# Surrogate-model predictions for real and hypothetical materials (not first-principles results)

hexagonal Mg3Pd (P63/mmc, #194), (0001) slab by ML-r2SCAN → work function 3.5 eV
cubic GaCr4Se8 (F-43m, #216), (110) slab by ML-r2SCAN → work function 5.4 eV
Ti3In2N3 (I4/mmm), (110) surface by ML-r2SCAN → work function 3.5 eV
monoclinic La3ZrN4 (Cm, #8), (20-1) slab by ML-LDA → work function 2.6 eV